Estimates, from a fitted model

# ML-estimated band gap [electronvolts]; ML-estimated shear modulus [gigapascals]; ML-estimated bulk modulus [GPa]
CuAlSnTe4 = 0.83 18.4 32.2
Cd0.45Hg0.55Se = 0.70 15.5 52
GdScSe3 = 1.24 33.1 69
Sb3ClS4 = 1.77 14.8 25.8
Li4Zn3Si2N6 = 3.88 83 130
Rb1.54Cu0.44Ti7.56O16 = 2.58 59 136
BCl0.25Br2.75 = 4.66 3.46 6.8
Mn2Ti0.99Sn0.01Se6 = 0.69 23.9 40.7
AgBi1.9Sb0.1I7 = 1.68 7.1 15.5
Na1.8Li0.2Ta4O11 = 4.14 66 146
PrAsS4 = 2.38 18.8 40.7
ordered ZnTe0.5Se0.5 = 2.23 26.3 59
Rb2Sr2Al4Ag4S11 = 2.92 19.0 39.3
Ni1.8Co0.2Te3O8 = 3.61 30.9 52
In0.44Ga0.56NO0.05 = 2.02 81 161
SrTe0.15S0.85 = 3.93 32.4 51
RbBiTe2O6 = 3.19 19.2 34.9
Al0.37Ga0.63As = 1.92 44.7 76
As0.26P0.74 = 0.19 23.5 31.1
Ge0.3Sn0.7O2 = 3.87 107 217
Sr0.02Ba1.98NiOsO6 = 0.64 50 140
Na0.04La2.96InGe0.5S7 = 2.60 27.2 59
Be0.76Mn0.24SiN2 = 4.65 133 214
Sr2Ge0.1Si0.9 = 1.09 18.1 32.0